amorphous Ga0.41Ge0.24Te0.35 by ML-r2SCAN (remark: a learned potential made the glass) -> εs 18.6
amorphous As16In18Se66 by ML-r2SCAN (remark: a learned potential made the glass) -> εs 15.6